Here we consider Pt3In2Se2, which has an ML-estimated melting point of 1681 K. Here we consider MgPbF4, which has an ML-estimated melting point of 1151 K.